According to ML-r²SCAN+rVV10, P4/mbm V3B2(201) on P3221 SiO2(01-11) (remark: this method failed a lab check) has a work of separation of 2.12 J m-2.

According to ML-r²SCAN+rVV10, P63/mmc K3P(10-10) on P-3m1 Ge2As2Te5(0001) (remark: this method failed a lab check) has a work of separation of 0.44 J m-2.

At the ML-r²SCAN+rVV10 level, a KH(110)/ScAlN2(010) [wurtzite (10-10)] junction, coincidence cell 2 (remark: this method failed a lab check) shows a work of separation of 1.15 J m-2.

At the ML-r²SCAN+rVV10 level, Pnnm PtGe2(110) on I-42m Cu2HgSiTe4(103) (remark: this method failed a lab check) shows a work of separation of 0.95 J m-2.